Estimated by a model fitted to DFT

surrogate r2SCAN+rVV10 gives CuPd(110) on Bi2O3(−101) (bismite structure) (remark: this method failed a lab check: a work of adhesion's change between two substrates) a work of separation of 1.08 J m-2.

surrogate r2SCAN+rVV10 predicts that Fm-3m Cu(100) on Cmcm TlI(111) (remark: this method failed a lab check: work of separation) has a work of separation of 0.86 J m-2.

surrogate r2SCAN+rVV10 gives the P63mc InN (0001)A/P63/mmc SrIn2P2 (0001) interface a work of separation of 2.2 J m-2.

surrogate r2SCAN+rVV10 predicts that the Immm V3B4 (110)/Fd-3m Ge (100) interface (remark: this method failed a lab check: work of separation) has a work of separation of 2.52 J m-2.